Machine-learning estimates, not calculations

| Crystal | System | Theory | Remark | (+/0) level relative to the valence band maximum [eV] |
|---|---|---|---|---|
| AlN (aluminum nitride) | complex of Al-site Sr and the N vacancy (SrAl–VN) | estimated DFT-HSE06 | shallow levels aren't counted | 1.87 |